Estimated by a model fitted to DFT

| crystal | theory | remark | work of separation [J/m²] |
|---|---|---|---|
| Im-3m Nb(110) on P4/nmm BaZrN2(001) | ML-r²SCAN+rVV10 | this method failed a lab check: work of separation | 0.83 |
| film of ThS<sub>2</sub> (100) [Pnma] on InAs (100) [F-43m] | ML-r²SCAN+rVV10 | - | 1.39 |
| film of ZrTe<sub>2</sub> (0001) [P-3m1] on Ag<sub>2</sub>BaSnS<sub>4</sub> (010) [I222] | ML-r²SCAN+rVV10 | this method failed a lab check: work of separation | 0.25 |
| film of Sr<sub>2</sub>Ru<sub>3</sub>O<sub>10</sub> (10-1) [C2/m] on Ir<sub>3</sub>Si<sub>4</sub> (100) [Pnma] | ML-r²SCAN+rVV10 | - | 3.68 |